Estimates, from a fitted model

Columns: ML-estimated enthalpy of formation [eV/atom]; ML-estimated Debye temperature Θ_D [kelvin]; ML-estimated highest phonon frequency [cm⁻¹]; ML-estimated melting point [K]; ML-estimated thermal conductivity k [W m⁻¹ K⁻¹]
Co5O8 (C2/m) | -1.22, 544, 700, 1700, 13.9
FeO4 | -0.49, 224, 1100, 270, 4.40
Ti2GeNi | -0.62, 419, 300, 1700, 13.3
K2Tl2O4 | -1.21, 290, 440, 1400, 3.19
Sc4MnO8 | -3.44, 624, 720, 2200, 4.04
YbPr0.94La0.06O3 | -3.73, 389, 610, 2500, 2.69
Mg0.05Cd1.1In1.7Sn0.15O4 (Fd-3m, No. 227) | -1.76, 358, 640, 1800, 5.5
Ho3Ga5Co | -0.66, 336, 260, 1600, 14.2